Surrogate-model predictions

ML-r²SCAN+rVV10 predicts that Fm-3m TaN(100) on P41212 TeO2(101) (remark: this method failed a lab check: work of separation) has an ideal work of separation of 2.2 J/m^2.
ML-r²SCAN+rVV10 gives Pnma FeB(001) on Fm-3m Ca(100) an ideal work of separation of 2.2 J/m^2.
ML-r²SCAN+rVV10 gives cubic LaSn3(100)/cubic Mo3Si(110) an ideal work of separation of 3.4 J/m^2.
ML-r²SCAN+rVV10 gives cubic AgBr(110)/cubic ZrOS(110) an ideal work of separation of 0.9 J/m^2.
ML-r²SCAN+rVV10 gives olivine-type BeAl2O4(010)/cubic BaF2(110) an ideal work of separation of 1.2 J/m^2.
ML-r²SCAN+rVV10 gives Pnnm NiSb2(010) on P63/mmc MoSe2(0001) (remark: this method failed a lab check: work of separation) an ideal work of separation of 0.3 J/m^2.
ML-r²SCAN+rVV10 gives cubic FeCo(110)/orthorhombic ZrTe5(010) an ideal work of separation of 1.3 J/m^2.
ML-r²SCAN+rVV10 gives cubic ScPt(111)/orthorhombic LaRh(010) an ideal work of separation of 2.3 J/m^2.
ML-r²SCAN+rVV10 predicts that hexagonal Ti2GaC(10-10)/orthorhombic BaPd(010) has an ideal work of separation of 1.3 J/m^2.
ML-r²SCAN+rVV10 gives Fd-3m NdMg2(110) on Fm-3m Rb2Te(110) (remark: this method failed a lab check: work of separation) an ideal work of separation of 0.7 J/m^2.
ML-r²SCAN+rVV10 predicts that tetragonal NbAs(101)/cubic Laves phase PrMg2(110) has an ideal work of separation of 2.7 J/m^2.
ML-r²SCAN+rVV10 gives hexagonal LaZn5(11-21)/α-V3S(101) an ideal work of separation of 3 J/m^2.
ML-r²SCAN+rVV10 predicts that Pm-3m BaMoO3(100) on F-43m CuCl(110) (remark: this method failed a lab check: work of separation) has an ideal work of separation of 0.8 J/m^2.
ML-r²SCAN+rVV10 gives cubic Mo3Si(110)/delafossite PtCoO2(01-12) an ideal work of separation of 3.2 J/m^2.
ML-r²SCAN+rVV10 gives cubic Fe(110)/orthorhombic CdP2(110) (remark: this method failed a lab check: work of separation) an ideal work of separation of 2.4 J/m^2.
ML-r²SCAN+rVV10 gives hexagonal Nb3Se4(10-10)/tetragonal MoSi2(001) an ideal work of separation of 1.9 J/m^2.
ML-r²SCAN+rVV10 gives a NiAl(110)/RuSi(110) stack (remark: this method has passed no lab check, and failed one on pairs that react) an ideal work of separation of 3.6 J/m^2.
ML-r²SCAN+rVV10 gives hexagonal WSe2(0001)/monoclinic As2Se3(010) an ideal work of separation of 0.3 J/m^2.
ML-r²SCAN+rVV10 gives orthorhombic Pd3B(001)/hexagonal GaN(11-20) (remark: this method failed a lab check: work of separation) an ideal work of separation of 2.1 J/m^2.
ML-r²SCAN+rVV10 gives Cu3Au-type NbIr3(110)/cubic ZrMo2(110) an ideal work of separation of 6.4 J/m^2.
ML-r²SCAN+rVV10 predicts that Pm-3n Mo3Ge(100) on P4/mmm K2PdCl4(001) (remark: this method failed a lab check: work of separation) has an ideal work of separation of 1.6 J/m^2.
ML-r²SCAN+rVV10 gives a La(001)/rutile-type TiO2(110) stack (remark: this method failed a lab check: a work of adhesion's change between two substrates) an ideal work of separation of 2.4 J/m^2.
ML-r²SCAN+rVV10 predicts that an Ir(111)/diamond-type C(001) stack (remark: this method failed its lab check) has an ideal work of separation of 3.7 J/m^2.
ML-r²SCAN+rVV10 predicts that L12 ThRh3(110)/tetragonal Dy2O2Te(103) (remark: this method failed a lab check: work of separation) has an ideal work of separation of 2.1 J/m^2.